Properties predicted by machine learning for materials that may not exist.

F32Ga8In7V in P1
functional: ML-HSE06
estimated band gap: 2.73 eV

N2H5O in P21/c
functional: ML-HSE06
estimated band gap: 6.02 eV

CsTlGa2I8 in R-3
functional: ML-HSE06
estimated band gap: 3.58 eV

AgAsIn2Se2 in Cm
functional: ML-HSE06+D3
estimated band gap: 0.59 eV

Al8BeC15Mg5Si6 in Cmcm
functional: ML-HSE06
estimated band gap: 2.61 eV

thallium zirconium selenide Tl4Zr3Se8 in P-4c2
functional: ML-HSE06
estimated band gap: 1.32 eV

CsH5O6P2 in C2/c
functional: ML-HSE06
estimated band gap: 7.90 eV

LaTiNbIr2 in I-4m2
functional: ML-HSE06
estimated band gap: 0.00 eV